Machine-learning estimates, not calculations

Task: estimate the estimated r2SCAN+rVV10 result for P-31m ditantalum nitride (10-10)/Pnma Ru2Si(010).
Answer: work of interfacial separation 4.38 J m⁻²

Q: What does estimated r2SCAN+rVV10 give for R-3m diyttrium carbide (0001)/P63mc gallium nitride (0001)A (remark: this method failed a lab check: work of separation)?
A: The work of interfacial separation is 3.73 J m⁻².

Q: What does estimated r2SCAN+rVV10 give for Cmcm zirconium disilicide (001)/Fm-3m aluminum(111)?
A: The work of interfacial separation is 2.11 J m⁻².

Q: What does estimated r2SCAN+rVV10 give for rhodium(111) on top of fluorite-type nickel disilicide (110) (remark: this method has passed no lab check, and failed one on pairs that react)?
A: The work of separation (WoS) is 4.55 J m⁻².

Task: estimate the estimated r2SCAN+rVV10 result for I41/a ZrGeO4(112) on I-42d ZnSnSb2(101).
Answer: work of interfacial separation 0.96 J m⁻²

Task: estimate the estimated r2SCAN+rVV10 result for Cmcm BaPd(010)/Fddd RuGa2(010) (remark: this method failed a lab check: work of separation).
Answer: work of interfacial separation 1.73 J m⁻²

Q: What does estimated r2SCAN+rVV10 give for Pm-3m ScRh3(110)/Fm-3m lanthanum nitride (100) (remark: this method failed a lab check: work of separation)?
A: The work of interfacial separation is 3.06 J m⁻².

Q: What does estimated r2SCAN+rVV10 give for Fm-3m Al(100) on I41/a CaZnF4(001) (remark: this method failed a lab check: work of separation)?
A: The work of interfacial separation is 0.76 J m⁻².

Q: What does estimated r2SCAN+rVV10 give for Fm-3m platinum(110)/Pm-3m Ti3AlN(110)?
A: The work of interfacial separation is 7.53 J m⁻².

Task: estimate the estimated r2SCAN+rVV10 result for I4/mcm cobalt distannide (101)/P63/mmc erbium(0001).
Answer: work of interfacial separation 2.8 J m⁻²

Q: What does estimated r2SCAN+rVV10 give for Fd-3m ZrMo2(100)/I-42d silica(001) (remark: this method failed a lab check: work of separation)?
A: The work of interfacial separation is 2.9 J m⁻².

Task: estimate the estimated r2SCAN+rVV10 result for Fm-3m ThO2(111) on Cmce P(010).
Answer: work of interfacial separation 0.37 J m⁻²